{"formula": "Mo5Al3", "sg": "I4/mcm", "case": "(211) surface", "xc": "ML-DFT-PBEsol", "surface energy [J/m²]": 2.7}
{"formula": "TiNb", "sg": "Pm-3m", "xc": "ML-DFT-PBEsol", "bulk modulus [GPa]": 145}
{"formula": "Pd(111)/Sr-terminated SrSnO3(010) (orthorhombic perovskite structure) interface", "xc": "ML-r2SCAN+rVV10 with HSE06 band edges", "electron barrier [eV]": 1.1}
{"formula": "CsTmHgS3", "sg": "Cmcm", "case": "(010) facet", "xc": "ML-r2SCAN+rVV10", "remark": "4f levels left out", "ionization potential [eV]": 3.1}
{"formula": "Tl2CeBr2Cl4", "sg": "C2/m", "xc": "ML-hybrid DFT (HSE06)", "predicted band gap [eV]": 2.5}
{"formula": "CuBe", "sg": "P4/mmm", "xc": "ML-DFT (r2SCAN)", "bulk modulus [GPa]": 155}
{"formula": "MnCoSi4", "sg": "I4/mcm", "xc": "ML-DFT (r2SCAN)", "shear modulus [GPa]": 107}
{"formula": "K(110) on LaAlO3(10−14) (rhombohedral perovskite structure)", "xc": "ML-r2SCAN+rVV10", "remark": "this method failed a lab check", "work of separation [J/m²]": 0.5}